Machine-learning estimates (not simulated directly):

| formula | space group | system | theory | remark | result |
|---|---|---|---|---|---|
| Cu2InBS4 | I-42m, no. 121 | (1 0 2) surface plane | ML-r2SCAN+rVV10 | - | VBM depth below vacuum 5.32 eV |
| BaLa2FeS5 | I4/mcm | (111) surface, from the bulk band edges | ML-DFT (r2SCAN) | - | VBM depth below vacuum 4.40 eV |
| Pd(111)/NaTaO3(010) (orthorhombic perovskite type) stack | - | - | ML-r2SCAN+rVV10 | this method failed a lab check | ideal work of separation 0.74 J/m2 |
| Na(110) on MoB2(01−12) (rhombohedral MoB2 structure) | - | - | ML-r2SCAN+rVV10 | this method failed a lab check | ideal work of separation 1.61 J/m2 |
| Cu2(PO4)F | C2/c, no. 15 | fluorine vacancy migration, ion charge: -1, path: the easiest | ML-HSE06 on a learned potential's paths | - | migration energy 0.12 eV |
| Re14H34C13BrNO7 | P21, no. 4 | - | ML-r2SCAN+rVV10 | - | conduction-band effective mass 8.7 m0 |
| Na4Sn2Se5 | P-1 | neutral Se vacancy, Se-rich | ML-r2SCAN+rVV10 | - | formation enthalpy 1.49 eV |
| Zr3PdBi7 | Pnma, no. 62 | Zr–Pd exchange defect, charge: 0 | ML-DFT (r2SCAN) | - | formation energy of a close antisite pair 1.63 eV |
| MAX-phase Zr2InN(0001)/orthorhombic BaCl2(001) | - | - | ML-r2SCAN+rVV10 with HSE06 band edges | this method failed a lab check | Schottky barrier to the conduction band 1.25 eV |
| monolayer BiOI on PdBi2 | - | - | ML-r2SCAN+rVV10 with HSE06 band edges | this method failed a lab check | Schottky barrier to the conduction band -0.48 eV |
| CoZn2Si | P42/mnm, no. 136 | - | ML-DFT (PBEsol) | - | heat of formation -0.22 eV atom⁻¹ |
| Sc4NiCu2Al | R-3m, no. 166 | Al–Ni exchange defect, charge: 0 | ML-DFT (r2SCAN) | - | formation energy of a close antisite pair 0.12 eV |